Properties predicted by machine learning for real and hypothetical materials (not simulated directly)

Compound & Theory & Remark & Ideal work of separation (W$_{sep}$) [J m⁻²] \\
\hline
AgAlTe$_2$(110) grown on rhombohedral CuAlO$_2$(01$\bar{1}$2) & ML-r2SCAN+rVV10 & this method failed a lab check & 0.59 \\
P-4m2 AlInAs2(001) [zincblende (100)] on P63/mmc MoTe2(0001) & ML-r2SCAN+rVV10 & this method failed a lab check & 0.36 \\
Mg(10$\bar{1}$1) grown on AgAlO$_2$(10$\bar{1}$0) & ML-r2SCAN+rVV10 & this method failed a lab check & 1.82 \\
ZrSiO$_4$(110) grown on InP(110) & ML-r2SCAN+rVV10 & this method failed a lab check & 0.57 \\
Cu2ZnSnSe4(100)/Tl2PtCl6(111) & ML-r2SCAN+rVV10 & this method failed a lab check & 0.26 \\
LaSb$_5$O$_{12}$(10$\bar{1}$4) grown on hexagonal MoS$_2$(0001) & ML-r2SCAN+rVV10 & this method failed a lab check & 0.30 \\
DyH$_2$(111) grown on Pb(111) & ML-r2SCAN+rVV10 & this method failed a lab check & 1.13 \\
WN(0001) grown on GaAs(110) & ML-r2SCAN+rVV10 & this method failed a lab check & 3.16 \\
triclinic HfZrO$_4$(101) [baddeleyite (-101)] grown on Zn$_2$SnO$_4$(010) [spinel (110)] & ML-r2SCAN+rVV10 & this method failed a lab check & 2.31 \\
AlB2-type YSi$_2$(10$\bar{1}$0) grown on HoTl(110), coincidence cell 2 & ML-r2SCAN+rVV10 & this method failed a lab check & 1.98 \\
TaVO$_5$(010) grown on SrGeTeO$_6$(0001) & ML-r2SCAN+rVV10 & this method failed a lab check & 0.36 \\
Nb$_5$B$_6$(010) grown on LaOF(001) & ML-r2SCAN+rVV10 & this method failed a lab check & 1.60 \\